| Compound | Symmetry | Theory | Elastic constant C44 [GPa] |
|---|---|---|---|
| monoclinic BeScGaTe2S2 | C2, No. 5 | ML-r2SCAN+rVV10 | 26 |
| monoclinic BiAlS | C2/m, No. 12 | ML-r2SCAN+rVV10 | 14 |
| rhombohedral Gd2MgO | R3m, No. 160 | ML-r2SCAN | 25 |
| Li15MgAg3As8 | Cmce | ML-r2SCAN | 31 |
| cubic Au3CuSe2 | I4_132, No. 214 | ML-r2SCAN | 11 |
| cubic PtSiNi | F-43m, No. 216 | ML-r2SCAN | 55 |
| monoclinic Hf2Al3Si2 | C2/m, No. 12 | ML-r2SCAN | 81 |
| triclinic V3Zn3Ga3Ru3Pt8 | P1, No. 1 | ML-r2SCAN | 97 |
| orthorhombic Mg3Fe6Mo3P2C36 | Pbcn, No. 60 | ML-r2SCAN | 101 |
| monoclinic Ba3Ag4Si2 | C2/m, No. 12 | ML-r2SCAN | 18 |
| monoclinic FeHf2Te5 | C2/c, No. 15 | ML-r2SCAN | 22 |
| Mg6Pd2Ag | P-3m1 | ML-r2SCAN | 26 |